Surrogate-model predictions for real and hypothetical materials (not simulated directly)

At the ML-HSE06 level, SrHf2O5 in Fddd shows an estimated band gap of 5.5 eV. At the ML-HSE06 level, GaBi4Sn in F-43m shows an estimated band gap of 0.0 eV. At the ML-HSE06 level, C12H32Gd2O22 in P-1 shows an estimated band gap of 6.4 eV. At the ML-HSE06 level, PdZrF6 in Pnma shows an estimated band gap of 4.2 eV. At the ML-HSE06 level, ThFe2Al2 in P3221 shows an estimated band gap of 0.0 eV. At the ML-HSE06 level, LaAu5Al2 in Immm shows an estimated band gap of 0.0 eV. According to ML-HSE06, ZnGa10O16 in R3m has an estimated band gap of 4.0 eV. At the ML-DD-RSH-CAM with spin-orbit coupling level, Be9V2Ag8Te2Se4S12 in Cm shows an estimated band gap of 1.5 eV.